Estimated by a model fitted to DFT

Task: estimate the estimated HSE06 result for substitutional Zn on the Si site in the first coordination shell of the F interstitial in α-quartz SiO2.
Answer: binding energy (positive if they attract) (Zn_Si(-1) + F_i(0) → Zn_Si–F_i(-1)) 1.76 eV

Q: What does ML-predicted HSE06 give for the V_Si-K_i complex in diamond cubic Si (Fd-3m)?
A: The complex binding energy for total charge -1 is 1.52 eV.

Q: What does estimated HSE06 give for substitutional C on the O sublattice paired with P substituting for Ge in alpha-quartz GeO2 (P3121)?
A: The binding energy (positive if they attract) (C_O(0) + P_Ge(+1) → C_O–P_Ge(+1)) is 0.34 eV.

Q: What does estimated HSE06 give for a C_Si substitution beside an Ag_C substitution in 4H-SiC (P63mc)?
A: The binding energy of the complex formed via Ag_C(+2) + C_Si(0) → Ag_C–C_Si(+2) is 2.3 eV.

Q: What does ML-HSE06 give for the Si vacancy adjacent to a single Be interstitial in beta-Si3N4 (P63/m)?
A: The neutral complex dissociation energy is 8.82 eV.

Q: What does ML-predicted HSE06 give for a single Mo atom replacing Si in the first coordination shell of the Ag-on-Si substitution in Si2N2O (Cmc21)?
A: The complex binding energy, Ag_Si(-2) + Mo_Si(0) → Ag_Si–Mo_Si(-2) is 1.39 eV.

Task: estimate the ML-predicted HSE06 result for In on Hf's site next to Mg on Si's site in HfSiO4 (I41/amd).
Answer: binding energy (positive if they attract) (Fermi level at mid-gap) -0.7 eV

Q: What does ML-estimated HSE06 give for a complex of a single Ca atom replacing La and Hf occupying one La site at nearest-neighbour separation in hexagonal La2O3 (P-3m1)?
A: The energy gain upon Ca_La(-1) + Hf_La(-1) → Ca_La–Hf_La(-2) is 0.17 eV.

Q: What does ML-estimated HSE06 give for the C_Sb-C_Sb pair in cubic GaSb?
A: The binding energy (positive if they attract) (C_Sb(-1) + C_Sb(-1) → C_Sb–C_Sb(-2)) is -0.55 eV.

Task: estimate the estimated HSE06 result for the Be_i-K_i complex in diamond.
Answer: binding energy (positive if they attract) (between neutral defects) 0.91 eV

Q: What does ML-predicted HSE06 give for Ga on Zr's site next to interstitial Cu in HfZrO4 (Pc) (an ordered alloy)?
A: The stabilization energy of the pair in Ga_Zr(-1) + Cu_i(+2) → Ga_Zr–Cu_i(+1) is 1 eV.

Task: estimate the estimated HSE06 result for the Re-on-W substitution and the Zn_W substitutional defect on neighbouring sites in bulk 2H-WSe2.
Answer: complex binding energy with E_F at the valence band's top 0.28 eV

Q: What does estimated HSE06 give for Ga in place of one Mg atom next to Te replacing an O atom in rock-salt MgO?
A: The binding energy associated with Ga_Mg(+1) + Te_O(0) → Ga_Mg–Te_O(+1) is 0.6 eV.

Task: estimate the ML-predicted HSE06 result for Nb on Hf's site next to Ti on Hf's site in baddeleyite-type HfO2.
Answer: binding energy (attraction positive) for Nb_Hf(+1) + Ti_Hf(0) → Nb_Hf–Ti_Hf(+1) 0.08 eV

Q: What does ML-HSE06 give for a missing O atom beside an Ag_In substitution in bixbyite In2O3?
A: The binding energy (positive if they attract) (Ag_In(-2) + v_O(+2) → Ag_In–v_O(0)) is 2.26 eV.

Task: estimate the ML-estimated HSE06 result for W at a site normally held by B paired with Al on the B sublattice at nearest-neighbour distance in h-BN.
Answer: neutral-state association energy 0.66 eV

Task: estimate the surrogate HSE06 result for a nearest-neighbor pair of a Zn_S substitution and Y in place of one Zn atom in sphalerite (ZnS).
Answer: complex binding energy, Y_Zn(+1) + Zn_S(-2) → Y_Zn–Zn_S(-1) 1.66 eV

Q: What does surrogate HSE06 give for the nearest-neighbour pair of substitutional N on the O site and one Ti atom in place of a host Sc atom in cubic Sc2O3?
A: The defect-pair binding energy for N_O(+3) + Ti_Sc(+1) → N_O–Ti_Sc(+4) is -0.37 eV.

Task: estimate the ML-estimated HSE06 result for the nearest-neighbour pair of one Li atom in an interstitial position and the Al_Ga substitutional defect in zinc-blende GaP (F-43m).
Answer: binding energy (positive if they attract) (between neutral defects) -0.01 eV

Q: What does surrogate HSE06 give for the Li_i defect adjacent to the Sn_Zn substitutional defect in cubic ZnTe?
A: The equilibrium binding energy at mid-gap is 0.23 eV.

Q: What does estimated HSE06 give for Ga occupying one N site and P substituting for Ga on neighbouring sites in wurtzite GaN (P63mc)?
A: The Fermi-level-dependent binding energy at mid-gap is 1.51 eV.

Task: estimate the ML-HSE06 result for substitutional Fe on the Zr sublattice paired with the O vacancy in monoclinic ZrO2 (P21/c).
Answer: pair binding energy at total charge -1 1.07 eV

Task: estimate the ML-estimated HSE06 result for the Mg-on-Al substitution and substitutional Fe on the Al site side by side in sapphire (Al2O3).
Answer: binding energy in the neutral charge state 1.1 eV

Q: What does ML-predicted HSE06 give for the first-neighbour pair formed by one C atom in an interstitial position and Al occupying one Zn site in wurtzite ZnO?
A: The energy lowering upon pairing, Al_Zn(+1) + C_i(+1) → Al_Zn–C_i(+2) is -0.63 eV.

Task: estimate the ML-estimated HSE06 result for the nearest-neighbour pair of a single Li interstitial and Mg substituting for Al in wurtzite AlN (P63mc).
Answer: pair binding energy (Mg_Al(-1) + Li_i(+1) → Mg_Al–Li_i(0)) 0.81 eV

Task: estimate the ML-predicted HSE06 result for substitutional La on the Sn site adjacent to the Ca_Sn substitutional defect in rutile SnO2.
Answer: binding energy when E_F lies at mid-gap 0.15 eV

Task: estimate the estimated HSE06 result for Sc on the Ti sublattice with substitutional Zn on the Sr site as its nearest neighbour in tetragonal SrTiO3 (I4/mcm).
Answer: binding energy with pair and constituents neutral 0.2 eV

Q: What does ML-HSE06 give for the nearest-neighbour configuration of S substituting for Ge and Ti substituting for Ge in germanium?
A: The binding energy of the complex formed via S_Ge(0) + Ti_Ge(0) → S_Ge–Ti_Ge(0) is 0.8 eV.

Task: estimate the ML-HSE06 result for lanthanum substituting for gallium paired with molybdenum in place of one gallium atom in monoclinic Ga2O3.
Answer: stabilization energy of the pair in La_Ga(0) + Mo_Ga(+3) → La_Ga–Mo_Ga(+3) 0.12 eV

Task: estimate the ML-estimated HSE06 result for Cu at an interstitial site directly beside a single O interstitial in bixbyite Y2O3.
Answer: binding energy (positive if they attract) (Cu_i(+2) + O_i(+1) → Cu_i–O_i(+3)) -0.04 eV

Q: What does surrogate HSE06 give for F at an interstitial site paired with one Mn atom in an interstitial position at nearest-neighbour distance in bulk 2H-MoS2?
A: The binding energy for all-neutral constituents is 1.85 eV.

Q: What does ML-estimated HSE06 give for the Ca_Zr substitutional defect adjacent to the Sr-on-Zr substitution in zircon-type ZrSiO4?
A: The energy gain upon Ca_Zr(0) + Sr_Zr(0) → Ca_Zr–Sr_Zr(0) is 0.82 eV.